formula  space group  method  shear sound velocity [km s⁻¹]
Ta6V5W  Immm  ML-r2SCAN meta-GGA  2.35
Sn3O4F4  P-1, no. 2  ML-r2SCAN+rVV10  2.80